{"compound": "LaCuOS(001) grown on WS2(0001)", "method": "ML-r²SCAN+rVV10 with HSE06 band edges", "valence offset (film less substrate) [eV]": 0.6}
{"compound": "Cu4S3(11-20) slab", "space_group": "R-3m", "method": "ML-DFT (PBEsol)", "surface energy [J/m²]": 0.4}